Estimates, from a fitted model

For each compound: ML-estimated incompressibility [GPa]; ML-estimated formation enthalpy [eV/atom]
BaSm₂Sc₂O₇ (I4/mmm) is 143 -3.78
Ni₂W₃Pt is 295 -0.13
Rh4Os is 289 0.02
CCa₂ is 51 -0.19
SmAgO₂ is 106 -2.42
Hf2CN is 274 -1.60
Fe₀.₉₄₅Pt₀.₁₀₅Te is 38.6 -0.18
Rb₂Tm₆TcSbO₁₅ is 113 -3.09
Cr₀.₀₅Ta₁.₉₅F₀.₉₄ is 197 -1.17
Ag₂.₉₈Pd₀.₀₂Te₂Au is 50.1 -0.10
Nb0.99Ti0.01FeSb is 158 -0.33
TaBr₄ is 16.3 -1.04
BeAsNi is 132 -0.33
Al₃Sc₀.₇₁Y₀.₂₉ is 85 -0.47
Nb₂O is 231 -1.45
Bi₂Sn₃ is 43.5 -0.05
SrYbGe₄N₇ is 148 -0.71
CGa₂Mo₁.₉₂W₀.₀₈ is 144 -0.18
EuPdSn₃ is 61 -0.66
NaSnTe (P4/nmm) is 23.0 -0.58
K2PO4 (I4/mmm) is 36.2 -2.54
BrH₄PtPO₄·H₂O is 23.2 -1.17
CrSF is 42.5 -1.80
O₀.₁Ba₀.₉Ru₄As₁₂ is 128 -0.46